Estimated by a model fitted to DFT

formula  method  ideal work of separation [J/m^2]
MoN(10-10) on a MnBi(10-10) substrate  ML-estimated r2SCAN+rVV10  1.7